* CuPd(110) deposited on Zr-terminated CaZrO3(010): ML-r2SCAN+rVV10 (remark: this method failed a lab check) work of separation W_sep 1.42 J m⁻²
* amorphous Nb50Ti43La7 oxide: ML-r2SCAN+rVV10 (remark: a learned potential made the glass) elastic modulus (E) 90 GPa